Estimated by a model fitted to DFT

formula & symmetry & case & method & remark & result \\
\hline
alpha-quartz SiO$_{2}$ & P3$_{2}$21 & Cd–N complex (Cd$_{Si}$–N$_{i}$) & ML-estimated DFT-HSE06 & shallow levels aren't counted & (0/-) defect level above the top of the valence band 2.6 eV \\
monoclinic ZrO$_{2}$ & P2$_{1}$/c & Ga–O complex (Ga$_{Zr}$–O$_{i}$) & ML-DFT-HSE06 & shallow levels aren't counted & (2+/+) defect level above the top of the valence band 0.54 eV \\
corundum (Al$_{2}$O$_{3}$) & - & I–vacancy complex (IO–VAl) & estimated DFT-HSE06 & shallow levels aren't counted & (+/0) defect level above the top of the valence band 1.76 eV \\
monoclinic HfO2 & P21/c & O on Hf's site next to a vacancy of O & ML-estimated DFT-HSE06 & shallow levels aren't counted & (2-/3-) defect level above the top of the valence band 4.59 eV \\
Si2N2O & Cmc21 & Ca on Si's site next to Sc on Si's site & ML-estimated DFT-HSE06 & shallow levels aren't counted & (+/0) defect level above the top of the valence band 0.58 eV \\
InGaZnO4 & P2/m & Ga on Zn's site next to La on Ga's site, an ordered alloy & ML-predicted DFT-HSE06 & shallow levels aren't counted & (2+/+) defect level above the top of the valence band 0.02 eV \\
zinc-blende AlAs & F-43m & Sn on Al's site next to a vacancy of Al & ML-predicted DFT-HSE06 & shallow levels aren't counted & (+/0) defect level above the top of the valence band 0.35 eV \\
wurtzite AlN & P63mc & Be on Al's site next to Sn on Al's site & surrogate DFT-HSE06 & shallow levels aren't counted & (0/2-) defect level above the top of the valence band 4.96 eV \\
molybdenite (MoS$_{2}$) & P6$_{3}$/mmc & C–Ca complex (CS–CaMo) & ML-DFT-HSE06 & shallow levels aren't counted & (-/2-) defect level above the top of the valence band 0.99 eV \\
monoclinic ordered Hf$_{0.5}$Zr$_{0.5}$O$_{2}$ & Pc & Se–Cr complex (Se$_{O}$–Cr$_{i}$), ordered alloy & ML-predicted DFT-HSE06 & shallow levels aren't counted & (6+/5+) defect level above the top of the valence band 1.07 eV \\
hexagonal GaN & - & As–Sr complex (AsN–SrGa) & surrogate DFT-HSE06 & shallow levels aren't counted & (2+/+) defect level above the top of the valence band 0.43 eV \\
α-SnO & P4/nmm & Si–vacancy complex (SiO–VSn) & ML-predicted DFT-HSE06 & shallow levels aren't counted & (3+/2+) defect level above the top of the valence band 0.38 eV \\